Machine-learning estimates, not calculations

Within ML-HSE06, the nearest-neighbour configuration of Y at a site normally held by Hf and Li at a site normally held by Hf in m-HfO2 is found to have a binding energy (positive if they attract) (between neutral defects) of 1.2 eV. A single Se atom replacing Te directly beside one Ni atom in place of a host Cd atom in zinc-blende CdTe in F-43m was studied in ML-estimated HSE06, where its defect-pair binding energy for Ni_Cd(0) + Se_Te(0) → Ni_Cd–Se_Te(0) equals 0.02 eV. Within ML-estimated HSE06, Ga on Cu's site next to La on Cu's site in cuprite (Cu2O) is found to have a binding energy associated with Ga_Cu(0) + La_Cu(+1) → Ga_Cu–La_Cu(+1) of 0.32 eV. Within ML-HSE06, Hf in place of one Ga atom next to an O atom occupying an As site in zinc-blende GaAs is found to have a binding energy (Fermi level at mid-gap) of 0.59 eV. The S_O-F_i pair in β-Ga2O3 in C2/m was studied in surrogate HSE06, where its reaction energy gain for S_O(+2) + F_i(-1) → S_O–F_i(+1) equals 1.91 eV. The F_i defect in the first coordination shell of the Mg_Si substitutional defect in 4H-SiC was studied in surrogate HSE06, where its pair binding energy for a Fermi level at mid-gap equals 0.91 eV. Within ML-HSE06, the Ge_Al-Al_i pair in α-Al2O3 in R-3c is found to have a binding energy (positive if they attract) (between neutral defects) of 5.71 eV. A single Sr atom replacing Ga paired with substitutional F on the N site at nearest-neighbour distance in wurtzite GaN in P63mc was studied in ML-predicted HSE06, where its binding energy at E_F = the conduction band's bottom equals 1.27 eV.